Machine-learning estimates, not calculations

estimated r²SCAN+rVV10 gives Pd$_{2}$B(010) (Pnnm) deposited on Si(100) (Fd$\bar{3}$m) (remark: this method failed a lab check: work of separation) a work per unit area to separate the interface into two free surfaces of 2.7 J/m^2.
estimated r²SCAN+rVV10 predicts that ThN(100) (Fm$\bar{3}$m) deposited on NaF(100) (Fm$\bar{3}$m) (remark: this method failed a lab check: work of separation) has a work per unit area to separate the interface into two free surfaces of 0.5 J/m^2.
estimated r²SCAN+rVV10 gives CoB(210) (Pnma) deposited on YGe$_{3}$(010) (Cmcm) a work per unit area to separate the interface into two free surfaces of 3.3 J/m^2.
estimated r²SCAN+rVV10 predicts that F-43m BAs(100) on Fm-3m RbCl(110) has a work per unit area to separate the interface into two free surfaces of 0.3 J/m^2.
estimated r²SCAN+rVV10 gives GaAs(110) (F$\bar{4}$3m) deposited on Bi$_{2}$O$_{2}$Se(112) (I4/mmm) a work per unit area to separate the interface into two free surfaces of 0.6 J/m^2.
estimated r²SCAN+rVV10 gives SiC(110) (F$\bar{4}$3m) deposited on LiB$_{3}$O$_{5}$(100) (Pna2$_{1}$) a work per unit area to separate the interface into two free surfaces of 1.6 J/m^2.
estimated r²SCAN+rVV10 gives Ti$_{3}$O(10$\bar{1}$0) (P$\bar{3}$1c) deposited on ScPt(110) (Pm$\bar{3}$m) a work per unit area to separate the interface into two free surfaces of 2.9 J/m^2.
estimated r²SCAN+rVV10 predicts that YB$_{6}$(110) (Pm$\bar{3}$m) deposited on ThO$_{2}$(110) (Fm$\bar{3}$m) (remark: this method failed a lab check: work of separation) has a work per unit area to separate the interface into two free surfaces of 2.6 J/m^2.
estimated r²SCAN+rVV10 predicts that LaP(100) (Fm$\bar{3}$m) deposited on Sb$_{2}$Se$_{3}$(100) (Pnma) has a work per unit area to separate the interface into two free surfaces of 0.4 J/m^2.
estimated r²SCAN+rVV10 predicts that Ti$_{3}$Se$_{4}$(10$\bar{1}$0) (P6$_{3}$/m) deposited on RuAl(111) (Pm$\bar{3}$m) has a work per unit area to separate the interface into two free surfaces of 3.3 J/m^2.
estimated r²SCAN+rVV10 gives Pm-3m HfIr3(100) on I-42d ZnSnP2(100) (remark: this method failed a lab check: work of separation) a work per unit area to separate the interface into two free surfaces of 3.7 J/m^2.
estimated r²SCAN+rVV10 gives TiAl(101) (P4/mmm) deposited on BiAlO$_{3}$(11$\bar{2}$0) (R3c) (remark: this method failed a lab check: work of separation) a work per unit area to separate the interface into two free surfaces of 3.1 J/m^2.
estimated r²SCAN+rVV10 gives Pm-3n V3Sn(100) on R-3m BaGeF6(10-10) (remark: this method failed a lab check: work of separation) a work per unit area to separate the interface into two free surfaces of 0.9 J/m^2.
estimated r²SCAN+rVV10 predicts that MnIr(101) (P4/mmm) deposited on TmTl(111) (Pm$\bar{3}$m) has a work per unit area to separate the interface into two free surfaces of 2.9 J/m^2.
estimated r²SCAN+rVV10 predicts that NbSi$_{2}$(10$\bar{1}$0) (P6$_{2}$22) deposited on Ag(111) (Fm$\bar{3}$m) has a work per unit area to separate the interface into two free surfaces of 2.1 J/m^2.
estimated r²SCAN+rVV10 gives Nb$_{3}$B$_{2}$(111) (P4/mbm) deposited on InSe(0001) (R3m) (remark: this method failed a lab check: work of separation) a work per unit area to separate the interface into two free surfaces of 1.9 J/m^2.
estimated r²SCAN+rVV10 gives Cr(110)/Si-terminated Mo$_{5}$Si$_{3}$(110) (remark: this method has passed no lab check, and failed one on pairs that react) a reversible work per unit area to separate the interface into two free surfaces of 3.9 J/m^2.
estimated r²SCAN+rVV10 predicts that La$_{2}$O$_{3}$(01$\bar{1}$1) (P$\bar{3}$m1) deposited on HfZrO$_{4}$(001) (P$\bar{1}$) [baddeleyite (001)] has a work per unit area to separate the interface into two free surfaces of 2 J/m^2.
estimated r²SCAN+rVV10 predicts that CaAg(010) (Cmcm) deposited on TeO$_{2}$(100) (P4$_{1}$2$_{1}$2) (remark: this method failed a lab check: work of separation) has a work per unit area to separate the interface into two free surfaces of 2.7 J/m^2.
estimated r²SCAN+rVV10 predicts that CoPt(100) (P4/mmm) deposited on MoP(10$\bar{1}$0) (P$\bar{6}$m2) has a work per unit area to separate the interface into two free surfaces of 3.8 J/m^2.
estimated r²SCAN+rVV10 gives Cu$_{3}$Au(111)/MoB$_{2}$(10$\bar{1}$4) (remark: this method has passed no lab check, and failed one on pairs that react) a reversible work per unit area to separate the interface into two free surfaces of 2.9 J/m^2.
estimated r²SCAN+rVV10 gives Co(10$\bar{1}$0) (P6$_{3}$/mmc) deposited on NaTmS$_{2}$(0001) (R$\bar{3}$m) (remark: this method failed a lab check: work of separation) a work per unit area to separate the interface into two free surfaces of 1 J/m^2.
estimated r²SCAN+rVV10 predicts that Pm-3m BaSnO3(110) on Fm-3m Rb2PbCl6(110) has a work per unit area to separate the interface into two free surfaces of 0.8 J/m^2.
estimated r²SCAN+rVV10 gives BiFeO$_{3}$(11$\bar{2}$0) (R3c) deposited on Sr$_{2}$Nb$_{2}$O$_{7}$(010) (Cmc2$_{1}$) a work per unit area to separate the interface into two free surfaces of 1.1 J/m^2.